Neural-network predictions (not calculations):

Calculations on rhombohedral tricalcium tungstate (0001) (No. 148) with ML-r²SCAN+rVV10 yield a surface energy γ of 1.2 J/m^2.
Calculations on triclinic Mg₂Pb₅O₁₂ (111) (No. 2) with ML-r²SCAN+rVV10 yield a surface energy γ of 0.9 J/m^2.
With ML-r²SCAN, we obtain for tetragonal Rb₄Ca₃F₁₀ (112) (No. 139) a surface energy γ of 0.5 J/m^2.
Calculations on rhombohedral Ba₂SrTeO₆ (011̄2) (No. 148) with ML-r²SCAN yield a surface energy γ of 1.1 J/m^2.